Cd2CrV3C6O24 (P1) by ML-DFT-HSE06 => predicted energy gap 2.18 eV
amorphous (TiO2)0.675(B2O3)0.285(Al2O3)0.04 by ML-r2SCAN+rVV10 (remark: a learned potential made the glass) => E 84 GPa
amorphous La51Si22Ti16Sr11 oxide by an ML model of a learned potential => density 5.04 g/cm³
AuSr2As (Pbcn) by ML-r2SCAN+rVV10 => heat of formation -1.11 eV atom⁻¹
amorphous Si0.83Sc0.17O0.998N0.612 by an ML model of a learned potential => density 2.79 g/cm³
Li8As2Te (Immm) by ML-DFT-r2SCAN => elastic shear modulus 27.9 GPa
In0.6875Ga0.3125As/In0.25Al0.75As0.5625Sb0.4375 heterojunction on InP(110) by ML-HSE06 + SOC (remark: this method failed a lab check) => conduction-band offset (In0.25Al0.75As0.5625Sb0.4375 minus In0.6875Ga0.3125As) 0.97 eV
LiPTeO5 (P-1), at 300 kelvin by ML-DFT-r2SCAN => κ_lat without phonon-isotope scattering 2.98 W/(m K)
amorphous Ga16Si10Te19Se38S17 by ML-DFT-HSE06 (remark: a learned potential made the glass) => predicted E_gap (excl. tail states) 1.85 eV
In2AgLiTe4 (P2221), Te vacancy, optimal growth conditions for forming the defect by ML-r2SCAN+rVV10 with HSE06 band edges (remark: further charges may be stable) => formation energy for E_F in the middle of the band gap 1.67 eV
amorphous As28S61Se11 by an ML model of a learned potential => density 2.93 g/cm³
amorphous Ge4Te80S16 by ML-r2SCAN with HSE06's shift (remark: a learned potential made the glass; this method failed a lab check) => predicted Tauc optical gap 0.54 eV
ZrSc2O5 (C2/c), neutral O vacancy, O-rich by ML-DFT-r2SCAN => energy of formation 6.82 eV
thorium triselenide (ThSe3) (P21/m), (001) slab by ML-r2SCAN+D4 => ionisation energy 6.29 eV
MoSc3O6 (R-3) by ML-HSEsol => heat of formation -3.33 eV atom⁻¹
GaCo4Sc2Ge3 (P-4m2), single Ge ↔ Sc site swap, charge: 0 by ML-DFT-r2SCAN => formation energy of a close antisite pair 2.23 eV